WMoO6 [Amm2], Nb on the W site, growth conditions most conducive to defect formation
functional: ML-r2SCAN with HSE06 band edges
remark: further charges may be stable
defect formation energy with EF halfway between the VBM and CBM: 1.45 eV

Nb2PS10 [P21212], As on the S site, growth conditions most conducive to defect formation
functional: ML-r2SCAN+rVV10 with HSE06 band edges
remark: further charges may be stable
defect formation energy with EF halfway between the VBM and CBM: 1.29 eV

Sc3TaO7 [C2221], N on the O site, growth conditions most conducive to defect formation
functional: ML-r2SCAN with HSE06 band edges
remark: further charges may be stable
defect formation energy with EF halfway between the VBM and CBM: 1.29 eV

Cd3BeSe4 [P-43m], Sn on the Se site
functional: an ML model of the study of a defect (r2SCAN+rVV10, against HSE06's band edges)
remark: further charges may be stable
E_form (mid-gap Fermi level, growth conditions favoring the defect): 2.20 eV

BaVO2(AsO4) [P21/c], Ru on V's site, in the growth that favours it most
functional: ML-r2SCAN with HSE06 band edges
remark: further charges may be stable
defect formation energy with EF halfway between the VBM and CBM: 1.36 eV

GaAs [P63mc], Co on Ga's site, in the growth that favours it most
functional: ML-r2SCAN with HSE06 band edges
remark: further charges may be stable
defect formation energy with EF halfway between the VBM and CBM: 0.73 eV

titanium dioxide (TiO2) [Pbcn], O-site vacancy, growth conditions most conducive to defect formation
functional: ML-r2SCAN with HSE06 band edges
remark: further charges may be stable
defect formation energy with EF halfway between the VBM and CBM: -1.32 eV

Na2S [Fm-3m], In on Na's site, in the growth that favours it most
functional: ML-r2SCAN with HSE06 band edges
remark: further charges may be stable
defect formation energy with EF halfway between the VBM and CBM: 0.54 eV

InAlSb2 [I-42d], interstitial H atom, growth conditions most conducive to defect formation
functional: ML-r2SCAN with HSE06 band edges
remark: further charges may be stable
defect formation energy with EF halfway between the VBM and CBM: 1.78 eV

Bi2Se2S [Pnma], N on the S site, growth conditions most conducive to defect formation
functional: ML-r2SCAN+rVV10 with HSE06 band edges
remark: further charges may be stable
defect formation energy with EF halfway between the VBM and CBM: 2.89 eV

InSnTaO6 [P321], F on the O site, growth conditions most conducive to defect formation
functional: ML-r2SCAN+rVV10 with HSE06 band edges
remark: further charges may be stable
defect formation energy with EF halfway between the VBM and CBM: -0.66 eV

scandium(III) sulfide (Sc2S3) [P-1], Ca on the Sc site, growth conditions most conducive to defect formation
functional: ML-r2SCAN with HSE06 band edges
remark: further charges may be stable
defect formation energy with EF halfway between the VBM and CBM: 0.57 eV

MgTe [F-43m], Bi on Te's site
functional: an ML model of the study of a defect (r2SCAN+rVV10, against HSE06's band edges)
remark: further charges may be stable
E_form (mid-gap Fermi level, growth conditions favoring the defect): 1.15 eV

gallium oxide (Ga2O3) [R-3c], C on the O site, growth conditions most conducive to defect formation
functional: ML-r2SCAN with HSE06 band edges
remark: further charges may be stable
defect formation energy with EF halfway between the VBM and CBM: 4.04 eV

indium oxide (In2O3) [Ia-3], interstitial Be atom
functional: an ML model of the study of a defect (r2SCAN, against HSE06's band edges)
remark: further charges may be stable
E_form (mid-gap Fermi level, growth conditions favoring the defect): -1.07 eV

SrZnAl2S5 [C2/m], Al vacancy, in the growth that favours it most
functional: ML-r2SCAN with HSE06 band edges
remark: further charges may be stable
defect formation energy with EF halfway between the VBM and CBM: 1.11 eV

nadorite (PbSbO2Cl), Fe on the O site
functional: an ML model of the study of a defect (r2SCAN, against HSE06's band edges)
remark: further charges may be stable
E_form (mid-gap Fermi level, growth conditions favoring the defect): 2.60 eV

STe2O6 [C2/c], interstitial As
functional: an ML model of the study of a defect (r2SCAN, against HSE06's band edges)
remark: further charges may be stable
E_form (mid-gap Fermi level, growth conditions favoring the defect): 3.10 eV

selenium (Se) [R-3], single vacancy, growth conditions most conducive to defect formation
functional: ML-r2SCAN+rVV10 with HSE06 band edges
remark: further charges may be stable
defect formation energy with EF halfway between the VBM and CBM: 0.93 eV

Ca2LaNbO6 [R3], Zr on the Nb site, growth conditions most conducive to defect formation
functional: ML-r2SCAN with HSE06 band edges
remark: further charges may be stable
defect formation energy with EF halfway between the VBM and CBM: -0.70 eV

CsTlHgSnO4 [R3], O vacancy
functional: an ML model of the study of a defect (r2SCAN, against HSE06's band edges)
remark: further charges may be stable
E_form (mid-gap Fermi level, growth conditions favoring the defect): 0.96 eV

indium phosphide (InP) [F-43m], Mg on the In site
functional: an ML model of the study of a defect (r2SCAN, against HSE06's band edges)
remark: further charges may be stable
E_form (mid-gap Fermi level, growth conditions favoring the defect): 0.47 eV

Cs2NbI4Br2 [I4/mmm], interstitial H atom
functional: an ML model of the study of a defect (r2SCAN+rVV10, against HSE06's band edges)
remark: further charges may be stable
E_form (mid-gap Fermi level, growth conditions favoring the defect): 1.54 eV

NaBr [Cmcm], Na vacancy
functional: an ML model of the study of a defect (r2SCAN, against HSE06's band edges, with one trapped carrier's self-interaction removed)
remark: further charges may be stable
E_form (mid-gap Fermi level, growth conditions favoring the defect): 0.13 eV

La2MgZnTe5 [Cmc21], Al on the Mg site, growth conditions most conducive to defect formation
functional: ML-r2SCAN+rVV10 with HSE06 band edges
remark: further charges may be stable
defect formation energy with EF halfway between the VBM and CBM: 0.30 eV

chromium(III) sulfide (Cr2S3) [C2/m], O on the S site, growth conditions most conducive to defect formation
functional: ML-r2SCAN+rVV10 with HSE06 band edges
remark: further charges may be stable
defect formation energy with EF halfway between the VBM and CBM: 0.81 eV

Y3O4Cl [Cmcm], native Y interstitial, growth conditions most conducive to defect formation
functional: ML-r2SCAN with HSE06 band edges
remark: further charges may be stable
defect formation energy with EF halfway between the VBM and CBM: -1.11 eV

Ba2CaO3 [P-3m1], interstitial Cl atom
functional: an ML model of the study of a defect (r2SCAN, against HSE06's band edges)
remark: further charges may be stable
E_form (mid-gap Fermi level, growth conditions favoring the defect): 3.26 eV

Hf3ZrO8 [P1], Y on the Zr site, growth conditions most conducive to defect formation
functional: ML-r2SCAN with HSE06 band edges
remark: further charges may be stable
defect formation energy with EF halfway between the VBM and CBM: -0.46 eV

SrCaTeSe [P4/nmm], Te-on-Ca antisite, growth conditions most conducive to defect formation
functional: ML-r2SCAN+rVV10 with HSE06 band edges
remark: further charges may be stable
defect formation energy with EF halfway between the VBM and CBM: 1.96 eV

Li6LaSb3 [R-3m], Li-site vacancy, growth conditions most conducive to defect formation
functional: ML-r2SCAN+rVV10 with HSE06 band edges
remark: further charges may be stable
defect formation energy with EF halfway between the VBM and CBM: 0.03 eV

NaGeB3 [Pa-3], Fe on the B site, growth conditions most conducive to defect formation
functional: ML-r2SCAN with HSE06 band edges
remark: further charges may be stable
defect formation energy with EF halfway between the VBM and CBM: 2.87 eV